Machine-learning estimates, not calculations

- Cr3C2(001) (Pnma)/BaAl2Te4(100) (P4/nbm): ML-r2SCAN+rVV10 (remark: this method failed a lab check: work of separation) work of separation 1.39 J/m^2
- I4/mcm Mo5Si3(100) on P2/c ScNbO4(010): ML-r2SCAN+rVV10 (remark: this method failed a lab check: work of separation) work of separation 1.34 J/m^2
- Fm-3m HgPo(110) on Fm-3m CsF(100): ML-r2SCAN+rVV10 (remark: this method failed a lab check: work of separation) work of separation 0.28 J/m^2
- Fm-3m Cs2PtCl6(111) on R-3m RbDyO2(0001): ML-r2SCAN+rVV10 work of separation 0.44 J/m^2
- F-43m BAs(110) on Pa-3 PtAs2(110): ML-r2SCAN+rVV10 work of separation 1.99 J/m^2
- ZrGe(001) (Pnma)/Mo2C(101) (Pbcn): ML-r2SCAN+rVV10 work of separation 3.69 J/m^2
- F-43m CuI(110) on I4/mmm Rb2HgO2(101): ML-r2SCAN+rVV10 work of separation 0.21 J/m^2
- Fm-3m YB12(111) on R-3c Al2O3(01-12): ML-r2SCAN+rVV10 (remark: this method failed a lab check: work of separation) work of separation 1.51 J/m^2
- Ti(0001)–Pb-ended PbTiO3(100) (tetragonal perovskite type) interface: ML-r2SCAN+rVV10 (remark: this method failed a lab check: a work of adhesion's change between two substrates) work of separation 1.97 J/m^2
- P63/mmc NbSe2(0001) on P63/mmc SrCuAs(10-10): ML-r2SCAN+rVV10 (remark: this method failed a lab check: work of separation) work of separation 0.81 J/m^2
- Cd(0001)–TiAl-ended Ti3AlC(111) (antiperovskite type) interface: ML-r2SCAN+rVV10 (remark: this method has passed no lab check, and failed one on pairs that react) work of separation 2.16 J/m^2
- Y2C(0001) (R-3m)/TiAl(101) (P4/mmm): ML-r2SCAN+rVV10 work of separation 2.59 J/m^2
- Os(0001) on MgF2(101) (rutile structure): ML-r2SCAN+rVV10 (remark: this method failed a lab check: a work of adhesion's change between two substrates) work of separation 0.71 J/m^2
- Nb5B6(010) (Cmmm)/BaSe(100) (Fm-3m): ML-r2SCAN+rVV10 (remark: this method failed a lab check: work of separation) work of separation 1.35 J/m^2
- Ag(111)–RhSi(110) (FeSi type) interface: ML-r2SCAN+rVV10 (remark: this method has passed no lab check, and failed one on pairs that react) work of separation 2.16 J/m^2
- Fddd Sc2S3(001) on Cmcm NaAlF4(010): ML-r2SCAN+rVV10 work of separation 0.5 J/m^2
- P-31m CaSb2O6(10-12) on I-42m Cu2ZnGeS4(001): ML-r2SCAN+rVV10 work of separation 1 J/m^2
- Pnma CoB(001) on R-3m HgIn(10-14): ML-r2SCAN+rVV10 work of separation 2.32 J/m^2
- Tl(0001) on AlF3(10−10) (rhombohedral trifluoride structure): ML-r2SCAN+rVV10 (remark: this method failed a lab check: a work of adhesion's change between two substrates) work of separation 0.26 J/m^2
- CrSb(0001) (P63/mmc)/HfMo2(100) (Fd-3m): ML-r2SCAN+rVV10 work of separation 3.44 J/m^2
- Zr2Ni(211) (I4/mcm)/Ir4Si5(001) (P21/m): ML-r2SCAN+rVV10 work of separation 4.33 J/m^2
- Fd-3m LaRu2(110) on Pna21 CdP2(100): ML-r2SCAN+rVV10 (remark: this method failed a lab check: work of separation) work of separation 1.96 J/m^2
- Pt(111) (Fm-3m)/ThGe(100) (Fm-3m): ML-r2SCAN+rVV10 work of separation 3.77 J/m^2
- CuAu3(100) (Pm-3m)/PdCu3(100) (Pm-3m): ML-r2SCAN+rVV10 work of separation 3.26 J/m^2
- TmMg(100) (Pm-3m)/Tb(10-10) (P63/mmc): ML-r2SCAN+rVV10 work of separation 2.29 J/m^2
- PbClF(001) (P4/nmm)/ZnGa2O4(100) (Fd-3m): ML-r2SCAN+rVV10 work of separation 1.05 J/m^2
- NiSi(111) (Pnma)/TaS2(0001) (P63/mmc): ML-r2SCAN+rVV10 work of separation 1.7 J/m^2
- Zr(10-10) (P63/mmc)/PtSi(101) (Pnma): ML-r2SCAN+rVV10 work of separation 4.17 J/m^2
- CoAl(110)–NaCl(110) (rock salt type) interface: ML-r2SCAN+rVV10 (remark: this method failed a lab check: a work of adhesion's change between two substrates) work of separation 0.47 J/m^2
- MoO2(10-1) (P21/c)/TeO3(0001) (R-3c): ML-r2SCAN+rVV10 (remark: this method failed a lab check: work of separation) work of separation 4.04 J/m^2
- WP2(010) (Cmc21)/SeO2(100) (P42/mbc): ML-r2SCAN+rVV10 (remark: this method failed a lab check: work of separation) work of separation 0.56 J/m^2
- ScSe(100) (Fm-3m)/ZrSi2(010) (Cmcm): ML-r2SCAN+rVV10 work of separation 3.19 J/m^2